Surrogate-model predictions (not first-principles results)

When ScNiSb in F$\bar{4}$3m is calculated with ML-DFT (r2SCAN), the maximum thickness-shear electromechanical coupling coefficient k² is 0.1 %.

We ran ML-r²SCAN+rVV10 and r²SCAN on CuAlS$_2$Se$_6$ in R3 and found that its maximum thickness-shear electromechanical coupling coefficient k² is 2.0 %.

When TaV$_2$MoO$_6$ in R3 is calculated with ML-PBEsol+U, the maximum thickness-shear electromechanical coupling coefficient k² is 2.6 %.

We ran ML-r²SCAN+U and HSE06 on ordered Ba$_{0.5}$Ca$_{0.5}$RaNiWO$_6$ in Cmm2 and found that its maximum thickness-shear electromechanical coupling coefficient k² is 0.8 %.